{"compound": "Al₀.₅Ga₀.₅As₀.₈₁₂₅Sb₀.₁₈₇₅/GaAsSb (50% Sb) grown on InP(001)", "method": "ML-HSE06 + SOC", "predicted energy gap of Al₀.₅Ga₀.₅As₀.₈₁₂₅Sb₀.₁₈₇₅ [eV]": 1.3}